compound	theory	remark	Young's modulus of elasticity [GPa]
amorphous Ag60W24Ge16 oxide	ML-r2SCAN+rVV10	a learned potential made the glass	51.4
Al<sub>0.45</sub>Zn<sub>0.39</sub>In<sub>0.16</sub>O<sub>1.31</sub> glass	ML-r2SCAN+rVV10	a learned potential made the glass	114